A fitted model's guesses for known or invented materials (not calculations).

TaVO5 [P21/m]
functional: ML-r2SCAN+rVV10
volumetric mass density: 5.33 g/cm3

Au (100) [Fm3̄m] with a CrO₂ (100) [P4₂/mnm] overlayer, coincidence cell 4
functional: ML-r2SCAN+rVV10
ΔΦ (film relative to the substrate): 1.27 eV